Zn$_{9}$Ge$_{3}$P$_{10}$ (space group P6$_{3}$/m, no. 176); ML-DFT-r2SCAN; bulk elastic modulus 77 GPa
Cu alloyed with Ba (T = 700 K); ML-DFT-r2SCAN; segregation free energy at grain boundaries (ΔF$_{seg}$) -2.29 eV
amorphous Te$_{0.45}$Se$_{0.28}$Ge$_{0.21}$P$_{0.06}$; ML-r2SCAN+rVV10 (remark: a learned potential made the glass); energy of formation from the elements -0.01 eV/atom
C$_{13}$H$_{14}$OSe (space group P$\bar{1}$, no. 2); ML-r2SCAN+rVV10; m$_{h}$* 6.6 mₑ